ML-r²SCAN with hybrid band edges gives the GaN–a-Dy0.7Mg0.3O1.35 interface (remark: a learned potential made the glass; this method failed a lab check; 4f levels left out) an electron injection barrier of 1.2 eV.

ML-r²SCAN+rVV10 gives W3MoSe4O4 [P3m1] (at 300 K) a κ_lat without phonon-isotope scattering of 64 W/(m K).

ML-r²SCAN+U gives GaV3O9 [C2/c] a bulk elastic modulus of 41 GPa.

ML-r²SCAN with HSE06's shift predicts that Zr18.7Al12Ge4.6O64.7 glass (remark: a learned potential made the glass; this method failed a lab check) has a predicted Tauc gap energy E_T of 5.3 eV.

ML-HSE06 predicts that K5AsSe4F2 [Amm2] has a predicted band gap of 2.2 eV.

ML-r2SCAN predicts that MgAl2SiO6 [P-1] has an ε(0) of 8.

an ML model of a learned potential gives amorphous La47Al45Si8 oxide a volumetric mass density of 4.7 g/cm³.

ML-r²SCAN+rVV10 gives InGaO3(0001) (P63/mmc) grown on LaCuO2(01-12) (R-3m) (remark: this method failed a lab check) an interface separation energy of 1.2 J m-2.

ML-r²SCAN+rVV10 gives the C(001) (diamond type)/AgMg(110) interface (remark: this method failed a lab check) a work of interfacial separation per unit area of 2.4 J m-2.

ML-r²SCAN with HSE06's shift predicts that amorphous Sn80In13Li7 oxide (remark: a learned potential made the glass; this method failed a lab check) has a predicted Tauc gap energy E_T of 2.2 eV.

ML-r2SCAN gives the interchange of one Pb atom and one Pd atom in Pd5PbSb [P4/mmm] (charge: 0) a total energy change on exchanging the positions of two nearby atoms of 1.7 eV.

ML-r²SCAN+rVV10 gives bilayer LiNbCl6 (remark: this method failed a lab check) a separation work of 0.21 J m-2.

ML-r2SCAN gives the interchange of one Hf atom and one Ge atom in HfGe3O8 [P-1] (charge: 0) a total energy change on exchanging the positions of two nearby atoms of 0.2 eV.

ML-r²SCAN+rVV10 with HSE06 band edges gives a Cu2GeTe3(101) (Imm2)/Ga2Te5(100) (I4/m) Schottky contact (remark: this method failed a lab check) an n-type SBH of 0.6 eV.

ML-r2SCAN predicts that a largely disordered Tl3Ni gate on a-HfO2 (remark: a learned potential made the glass; this method failed a lab check) has an effective metal work function of 3.9 eV.

ML-r²SCAN+D3 predicts that aluminum-arsenic-selenium glass (39 at.% Al, 29 at.% As and 32 at.% Se) (remark: a learned potential made the glass) has an E_form of -0.7 eV/atom.